Estimated by a model fitted to DFT

* zinc-blende GaSb (space group F-43m), 1NN complex of Na occupying one Ga site with a vacant Ga site: ML-HSE06 (remark: shallow levels aren't counted) transition level below conduction band (0/-1) 0.69 eV